Calculated results with some random noise added

When Ca on Ga's site next to Mg on Ga's site in β-Ga2O3 is calculated with approximate HSE06 (remark: the host may rearrange around Ca_Ga–Mg_Ga(+1)), the transition level above valence band (+1/0) is 1.19 eV.
When S on O's site in α-quartz SiO2 is calculated with approximate HSE06 (remark: at or just beyond a band edge in HSE06), the transition level above valence band (0/-1) is 8.18 eV.
We ran approximate r2SCAN on Li_i in the +1 charge state in WSe2 (P63/mmc) (bulk 2H) and found that its energy barrier for diffusion (excluding formation) (within the (0 0 1) plane) is 0.62 eV.
We ran approximate HSE06 on an Y atom occupying a Hf site in polar orthorhombic HfO2 (remark: the host may rearrange around Y_Hf(+1)) and found that its thermodynamic +1/0 level above the valence band is 0.49 eV.
We ran approximate HSE06 on a single N vacancy as a nearest neighbour of the Ge-on-Al substitution in wurtzite AlN and found that its 0/-2 thermodynamic level (from VBM) is 4.62 eV.
We ran approximate HSE06 on N at a site normally held by O as a nearest neighbour of Al at a site normally held by La in hexagonal La2O3 (P-3m1) (remark: the host may rearrange around N_O(+2)) and found that its binding energy (positive if they attract) (Al_La(0) + N_O(+2) → Al_La–N_O(+2)) is 1.05 eV.
When interstitial F atoms, q = +1 in 4H-SiC is calculated with approximate HSE06, the kinetic barrier to long-range diffusion (within the (0 0 1) plane) is 2.37 eV.
When In substituting Ti and migrating via a Ti vacancy [-5] in rutile TiO2 is calculated with approximate HSE06 (remark: The guest and the vacancy have formal charges of one sign, so they may repel, and be kept together only by the definition), the hopping barrier for long-range diffusion (in all three dimensions) is 1.72 eV.
When interstitial S carrying total charge +2 in BN (F-43m) (zinc-blende, unpaired electrons: 2) is calculated with approximate r2SCAN (remark: If the spin changes on the way, to 0 unpaired electrons, the barrier in r2SCAN could be as low as 4.10 eV; If the spin changes on the way, to 0 unpaired electrons, the barrier in HSE06 could be as low as 4.08 eV), the long-range migration barrier (in all three dimensions) is 4.35 eV.
We ran approximate HSE06 on Sn on In's site next to W on In's site in bixbyite In2O3 and found that its pair binding energy at total charge +4 is -0.6 eV.
We ran approximate HSE06 on the Mg-on-Ga substitution immediately neighbouring the Mg_Ga substitutional defect in wurtzite GaN and found that its charge-conserving binding energy for Mg_Ga(-1) + Mg_Ga(-1) → Mg_Ga–Mg_Ga(-2) is -0.16 eV.
We ran approximate HSE06 on La substituting for Zr next to the La-on-Zr substitution in Hf0.5Zr0.5O2 in hafnia's polar orthorhombic form, with Hf and Zr in alternate (001) planes (remark: La_Zr–La_Zr(0) has rearranged away from the named sites; the host may rearrange around La_Zr–La_Zr(0)) and found that its defect-pair binding energy for La_Zr(0) + La_Zr(0) → La_Zr–La_Zr(0) is 0.95 eV.